Within ML-r2SCAN+rVV10, monolayer WSi2N4 on Ag(110) is found to have a unrelaxed work of separation of 0.4 J/m².

the Nb2CS2/ML WSSe (S side down) junction was studied in ML-r2SCAN+rVV10, where its unrelaxed work of separation equals 0.3 J/m².

Within ML-r2SCAN+rVV10, the Ni(100)/ML Bi2Te3 junction is found to have a unrelaxed work of separation of 2.8 J/m².

the 1T-TaS2/ML GeS junction was studied in ML-r2SCAN+rVV10, where its unrelaxed work of separation equals 0.3 J/m².

the NbC(100)/ML MoSe2 junction was studied in ML-r2SCAN+rVV10, where its unrelaxed work of separation equals 0.7 J/m².

Within ML-r2SCAN+rVV10, the Au(111)/ML MoTe2 junction is found to have a unrelaxed work of separation of 0.8 J/m².

the Bi(01-12)/ML MoSe2 junction was studied in ML-r2SCAN+rVV10, where its unrelaxed work of separation equals 0.4 J/m².

monolayer ZrS2 on Bi(01-12) was studied in ML-r2SCAN+rVV10, where its unrelaxed work of separation equals 0.4 J/m².

the Ga(010)/ML SnSe2 junction was studied in ML-r2SCAN+rVV10, where its unrelaxed work of separation equals 4.6 J/m².

Within ML-r2SCAN+rVV10, the ZrSiSe/ML HfSe2 junction is found to have a unrelaxed work of separation of 0.3 J/m².

Within ML-r2SCAN+rVV10, the Zn(0001)/ML WSe2 junction is found to have a unrelaxed work of separation of 0.4 J/m².

the Au(100)/ML antimonene junction was studied in ML-r2SCAN+rVV10, where its unrelaxed work of separation equals 1.1 J/m².

Within ML-r2SCAN+rVV10, the ZrSiSe/ML BiOCl junction is found to have a unrelaxed work of separation of 0.2 J/m².

Within ML-r2SCAN+rVV10, monolayer PdS2 on Pt3Sn(111) is found to have a unrelaxed work of separation of 1.1 J/m².

Within ML-r2SCAN+rVV10, monolayer GeS on Co(10-10) is found to have a unrelaxed work of separation of 2.9 J/m².

the Pb(100)/ML α-In2Se3 (tetrahedral In down) junction was studied in ML-r2SCAN+rVV10, where its unrelaxed work of separation equals 0.3 J/m².

Within ML-r2SCAN+rVV10, the TaSe2/ML ZrSe2 junction is found to have a unrelaxed work of separation of 0.3 J/m².

the Mg(0001)/ML WSi2N4 junction was studied in ML-r2SCAN+rVV10, where its unrelaxed work of separation equals 0.2 J/m².

the W(100)/ML Bi2Te3 junction was studied in ML-r2SCAN+rVV10, where its unrelaxed work of separation equals 4.1 J/m².

Within ML-r2SCAN+rVV10, the RuO2(110)/ML SnSe2 junction is found to have a unrelaxed work of separation of 0.4 J/m².

the IrTe2/ML α-In2Se3 (octahedral In down) junction was studied in ML-r2SCAN+rVV10, where its unrelaxed work of separation equals 0.3 J/m².

the Pt3Sn(111)/ML PbI2 junction was studied in ML-r2SCAN+rVV10, where its unrelaxed work of separation equals 0.3 J/m².

Within ML-r2SCAN+rVV10, monolayer MoTe2 on ZrSiSe is found to have a unrelaxed work of separation of 0.3 J/m².

monolayer GeS on Cu(100) was studied in ML-r2SCAN+rVV10, where its unrelaxed work of separation equals 1.3 J/m².